AuCsSiS₃ (C2/m) was studied in ML-r2SCAN+rVV10, where its me* equals 0.54 m_e.
C₂SnO₆ (C2/m) was studied in ML-r2SCAN+rVV10, where its me* equals 0.77 m_e.
Ag₆GeWSe₈ (F4̄3m) was studied in ML-DFT-r2SCAN, where its me* equals 0.234 m_e.
Within ML-DFT-r2SCAN, Nb₃F₇ (I4/mmm) is found to have a me* of 8.6 m_e.
RbTlBr₄ (Pnna) was studied in ML-DFT-r2SCAN, where its me* equals 0.56 m_e.
Within ML-r2SCAN+rVV10, sodium metavanadate (NaVO₃) (P1) is found to have a me* of 5.2 m_e.
Ga₂SiGeBr₂ (P2₁2₁2₁) was studied in ML-r2SCAN+rVV10, where its me* equals 0.28 m_e.
Within ML-r2SCAN+rVV10, PbSnCs₈O₈ (I4̄) is found to have a me* of 0.58 m_e.
Within ML-r2SCAN+U, V₂ThF₈ (C2/m) is found to have a me* of 7.4 m_e.
Within ML-DFT-r2SCAN, Ta₃InO₉ (I4̄) is found to have a me* of 0.90 m_e.
Within ML-DFT-r2SCAN, scandium molybdate (Sc₂Mo₃O₁₂) (C2/c) is found to have a me* of 2.9 m_e.
Within ML-r2SCAN+rVV10, TbAs3Te6 (P21/m) is found to have a me* of 0.34 m_e.
Cr₂ZnSnO₈ (P3̄m1) was studied in ML-r2SCAN+U, where its me* equals 3.5 m_e.
RbClO3 (P21/m) was studied in ML-DFT-r2SCAN, where its me* equals 2.03 m_e.
Within ML-r2SCAN, without spin-orbit coupling, over all directions, Zn₄CdO₅ (P2₁) is found to have a me* of 0.176 m_e.
FeCsSiO₄ (Pna2₁) was studied in ML-r2SCAN+U, where its me* equals 40 m_e.
Mn₅Ti₂Rb₃O₁₇ (P2₁2₁2₁) was studied in ML-r2SCAN+U, where its me* equals 11.9 m_e.
ZrRaRbN₅ (Cm) was studied in ML-DFT-r2SCAN, where its me* equals 1.37 m_e.
AuCoS₂ (R3̄m) was studied in ML-DFT-r2SCAN, where its me* equals 0.49 m_e.
Within ML-r2SCAN+U, Na4Mn3S8 (R32) is found to have a me* of 1.49 m_e.
Fr2TlTiBr6 (P-1) was studied in ML-r2SCAN+U+rVV10, where its me* equals 3.6 m_e.
Within ML-DFT-r2SCAN, AgVF6 (C2/m) is found to have a me* of 8.1 m_e.
Mn₂PdBa₃O₉ (P3̄m1) was studied in ML-DFT-r2SCAN, where its me* equals 0.81 m_e.
CoFeGeSbS₂ (Cmce) was studied in ML-DFT-r2SCAN, where its me* equals 1.71 m_e.
Within ML-DFT-r2SCAN, Zr2CrIrSe12 (P-1) is found to have a me* of 1.94 m_e.
Within ML-r2SCAN+rVV10, Fr2SnI6 (Fm-3m) is found to have a me* of 0.256 m_e.
Within ML-r2SCAN+rVV10, Pb₃Bi₂Se₆ (R3̄m) is found to have a me* of 0.211 m_e.
Within ML-DFT-r2SCAN, RaCdSiS4 (I41/acd) is found to have a me* of 0.40 m_e.
In₄BiLiS₈ (R3m) was studied in ML-DFT-r2SCAN, where its me* equals 0.196 m_e.
Within ML-DFT-r2SCAN, Cs₅FrF₆ (R3) is found to have a me* of 0.43 m_e.
Ge20H22Sb2N2O8 (P-1) was studied in ML-r2SCAN+rVV10, where its me* equals 1.15 m_e.
Within ML-r2SCAN+rVV10, without spin-orbit coupling, over all directions, AcNaS₂ (R3̄m) is found to have a me* of 0.58 m_e.